Surrogate-model predictions

According to ML-predicted HSE, Ca_i diffusion in tetragonal ZrO2 (2+ charge state) has a migration barrier of 2.08 eV. At the surrogate r²SCAN level, vacancy-assisted diffusion of substitutional gold on silicon sites in 3C-SiC (1+ charge state) shows a migration barrier of 4.42 eV. At the ML-r²SCAN level, Ge migration by the interstitial mechanism in LaAlO3 [R-3c] (rhombohedral, charge +4) shows a migration barrier of 1.74 eV. According to surrogate r²SCAN, Fe_i diffusion in bixbyite Sc2O3 (neutral charge state) has a migration barrier of 1.08 eV. At the ML-estimated HSE level, Fe_i diffusion in zircon-type HfSiO4 (2+ charge state) shows a migration barrier of 0.6 eV. At the ML-estimated r²SCAN level, Mg migration by the interstitial mechanism in SiO2 [P3221] (α-quartz, charge 0) shows a migration barrier of 0.61 eV. At the surrogate r²SCAN level, F migration by the vacancy mechanism in Ta [Im-3m] (bcc, on Ta's site, paired with a vacancy of Ta) shows a migration barrier of 1.21 eV. At the ML-predicted r²SCAN level, Be_i diffusion in diamond-cubic C (2+ charge state) shows a migration barrier of 1.35 eV. According to ML-HSE, Br_i diffusion in fluorite-type CaF2 (1+ charge state) has a migration barrier of 1.16 eV. According to ML-estimated r²SCAN, Re_i diffusion in ordered zinc blende Si0.5Ge0.5 (1+ charge state) has a migration barrier of 1.46 eV. At the ML-estimated HSE level, P_i diffusion in wurtzite BeO (1+ charge state) shows a migration barrier of 1.58 eV. According to ML-estimated r²SCAN, vacancy-assisted diffusion of substitutional barium on aluminum sites in wurtzite AlN (4- charge state) has a migration barrier of 3.04 eV. At the estimated r²SCAN level, Nb_i diffusion in zinc blende InP (2+ charge state) shows a migration barrier of 1.52 eV. At the estimated HSE level, Na migration by the vacancy mechanism in BAs [F-43m] (zinc-blende, on B's site, paired with a vacancy of B, charge +1) shows a migration barrier of 3.71 eV. At the surrogate r²SCAN level, vacancy-assisted diffusion of substitutional phosphorus on cobalt sites in fluorite-type CoSi2 shows a migration barrier of 2.73 eV. At the ML-predicted r²SCAN level, S migration by the interstitial mechanism in GaAs [F-43m] (zinc-blende, charge +1) shows a migration barrier of 1.06 eV. At the surrogate HSE level, S migration by the vacancy mechanism in Y2O3 [Ia-3] (bixbyite, on O's site, paired with a vacancy of O, charge -2) shows a migration barrier of 3.06 eV. According to surrogate HSE, P_i diffusion in bulk 2H-MoS2 (1+ charge state) has a migration barrier of 0.92 eV. According to ML-HSE, vacancy-assisted diffusion of substitutional lanthanum on zinc sites in wurtzite ZnO (1- charge state) has a migration barrier of 1.64 eV. According to ML-predicted r²SCAN, As_i diffusion in zinc blende ZnSe (1+ charge state) has a migration barrier of 0.57 eV. According to ML-estimated HSE, Si migration by the interstitial mechanism in AlAs [F-43m] (zinc-blende, charge -2) has a migration barrier of 1.03 eV. According to ML-HSE, Al_i diffusion in ordered ferroelectric Hf0.5Zr0.5O2 (1+ charge state) has a migration barrier of 1.91 eV. According to ML-predicted HSE, vacancy-assisted diffusion of substitutional sulfur on tellurium sites in zinc blende CdTe (neutral charge state) has a migration barrier of 1.66 eV. According to ML-predicted HSE, vacancy-assisted diffusion of substitutional iron on tin sites in rutile SnO2 (3- charge state) has a migration barrier of 2.83 eV. At the ML-estimated r²SCAN level, W migration by the interstitial mechanism in Ga2O3 [C2/m] (β-phase, charge +1) shows a migration barrier of 0.98 eV. At the ML-predicted r²SCAN level, He_i diffusion in fcc Ag shows a migration barrier of 0.12 eV. At the ML-r²SCAN level, Sb_i diffusion in garnet Al5Y3O12 (1+ charge state) shows a migration barrier of 0.8 eV. At the ML-r²SCAN level, Si_i diffusion in ordered zinc blende In0.5Ga0.5As (4+ charge state) shows a migration barrier of 1.44 eV. According to estimated r²SCAN, vacancy-assisted diffusion of substitutional selenium on tellurium sites in zinc blende ZnTe (neutral charge state) has a migration barrier of 1.97 eV. At the surrogate HSE level, Cr_i diffusion in corundum Al2O3 (1+ charge state) shows a migration barrier of 3.18 eV. At the ML-HSE level, vacancy-assisted diffusion of substitutional barium on gallium sites in zinc blende GaP (4- charge state) shows a migration barrier of 2.54 eV. According to surrogate HSE, vacancy-assisted diffusion of substitutional sulfur on nitrogen sites in β-Si3N4 (neutral charge state) has a migration barrier of 5.39 eV.